Output of a DFT surrogate:

compound  space group  case  functional  result
CsAgI2  I4/mcm  temperature: 300  ML-r2SCAN+rVV10  direction-averaged phonon thermal conductivity of the isotopically pure crystal at 300 K from the Boltzmann transport equation with r2SCAN 0.39 W/(m·K)
SrIrPdGaSn  P4/nmm  (100) surface  ML-DFT (r2SCAN)  vacuum work function 3.77 eV